Surrogate-model predictions for known or invented materials (not first-principles results):

the strontium nickel copper nitride Sr3Ni4Cu2N6 (Immm) was studied in ML-r²SCAN, where its E_f equals -0.30 eV/atom. Within ML-HSE06, Se-site N (N_{Se}) in platinum indium selenide PtIn2Se5 (I-4m2) (remark: further charges may be stable) is found to have an acceptor ionization energy (0/1−) of 0.56 eV. Y13.4Zr10.8Hf8.3Al3.6O63.8 glass was studied in ML-r²SCAN with HSE06's shift (remark: a learned potential made the glass; this method failed a lab check), where its predicted Tauc bandgap E_g equals 5.35 eV. Within ML-r²SCAN with HSE06 band edges, a N-on-Bi antisite defect (N_{Bi}) in Bi7BN8 (Cm) (remark: further charges may be stable) is found to have a donor level (1+/0) above E_v of 0.54 eV. RhSbTe (P2_13) was studied in ML-r²SCAN, where its optical dielectric constant equals 23.4. The (001) surface of Ca8InCr7F40 (P-1) (from the bulk band edges) was studied in ML-r²SCAN+U, where its ionization potential equals 7.14 eV. Within an ML model of a dielectric-dependent hybrid + spin-orbit coupling, a β-Al1.25In0.5Ga0.25O3/β-Al0.5In0.25Ga1.25O3 heterostructure, (010) orientation, at the in-plane lattice constant of β-In0.25Ga1.75O3 (remark: this method failed a lab check) is found to have a ΔE_c (β-Al0.5In0.25Ga1.25O3 relative to β-Al1.25In0.5Ga0.25O3) of -0.21 eV. C5H3NO5 (C2/c) was studied in ML-r²SCAN and r²SCAN+rVV10, where its static dielectric constant ε_0 equals 4.59.